tetragonal barium tritelluride (001)/orthorhombic calcium titanate (010) junction; ML-r2SCAN+rVV10 (remark: this method failed a lab check); separation work: 0.34 J/m^2
LiCdHg (space group Pnma); ML-r2SCAN+rVV10; compression modulus: 45.5 GPa
platinum(100)–monolayer bismuth telluride interface; ML-r2SCAN+rVV10; work of adhesion W$_{adh}$ for rigid separation: 2.55 J/m^2
HKO$_3$Te (space group No. 3), K–Te exchange defect, charge: 0; ML-DFT-r2SCAN; formation energy of a pair of neighbouring anti-site defects: 2.47 eV
Al$_4$GaV$_4$ (110) (space group No. 139); ML-DFT-r2SCAN; work function: 4.37 eV
glassy tin dioxide; ML-DFT-r2SCAN (remark: a learned potential made the glass); static relative permittivity: 14.7
Sm2Ti2O7 (space group Fd-3m); ML-DFT-HSE06; ion-clamped dielectric constant: 4.97
Al$_2$As (space group No. 70); ML-DFT-PBEsol; shear elastic modulus: 26.9 GPa
Sn15SiS32 (space group R-3m); ML-DFT-r2SCAN; compression modulus: 37.2 GPa
tetragonal zinc cyanamide (110) contacted by cubic molybdenum(111), fit 2; ML-r2SCAN+rVV10 with HSE06 band edges (remark: this method failed a lab check); electron injection barrier: 2.36 eV
Os$_6$Po$_2$SbSe$_2$ (space group No. 139); ML-DFT-HSE06; predicted energy band gap: 0.00 eV
Ga8B2P (space group C2/m); ML-DFT-r2SCAN; ω$_p$: 5.23 eV